Calculated results with some random noise added

HfO2 (space group Pca21), N on O's site next to Ta on Hf's site by approximate HSE06 hybrid DFT => pair binding energy (N_O⁺ + Ta_Hf⁺ -> (N_O–Ta_Hf)²⁺, positive if bound) 0.14 eV